ML estimates for possibly hypothetical materials

RbPuH2Cl8 (P-1, no. 2) by ML-r²SCAN+rVV10 shifted to the HSE06 gap → energy at which direct absorption first reaches 10 per micrometre 3.23 eV
Si14H13Te3O (P2_1, no. 4) by ML-r²SCAN+rVV10 shifted to the HSE06 gap → energy at which direct absorption first reaches 10 per micrometre 2.75 eV
C2H7K2PO13V2 (P-1, no. 2) by ML-r²SCAN+U+rVV10 shifted to the HSE06 gap → energy at which direct absorption first reaches 10 per micrometre 5.00 eV
PtHfTeSe6 (P1) by ML-r²SCAN shifted to the HSE06 gap → energy at which direct absorption first reaches 10 per micrometre 1.48 eV
Cs2SnCl6 (cesium hexachlorostannate) (Fm-3m, no. 225) by ML-r²SCAN+rVV10 shifted to the HSE06 gap → energy at which direct absorption first reaches 10 per micrometre 5.01 eV
BaNa2Cu2PtS4 (P2_12_12, no. 18) by ML-r²SCAN shifted to the HSE06 gap → energy at which direct absorption first reaches 10 per micrometre 1.88 eV
RbPbCeCl6 (P-31c, no. 163) by ML-r²SCAN+U shifted to the HSE06 gap → energy at which direct absorption first reaches 10 per micrometre 6.81 eV
Ca3ZnSrO6 (C2/c, no. 15) by ML-r²SCAN+U shifted to the HSE06 gap → energy at which direct absorption first reaches 10 per micrometre 3.95 eV
Al2CS (P-4m2, no. 115) by ML-r²SCAN shifted to the HSE06 gap → energy at which direct absorption first reaches 10 per micrometre 3.56 eV
RbAsO3 (Cmcm, no. 63) by ML-r²SCAN shifted to the HSE06 gap → energy at which direct absorption first reaches 10 per micrometre 6.47 eV
C13H10Br2O4 (P-1, no. 2) by ML-r²SCAN+rVV10 shifted to the HSE06 gap → energy at which direct absorption first reaches 10 per micrometre 3.88 eV
MgFe3CuF10 (R-3, no. 148) by ML-r²SCAN+U shifted to the HSE06 gap → energy at which direct absorption first reaches 10 per micrometre 2.08 eV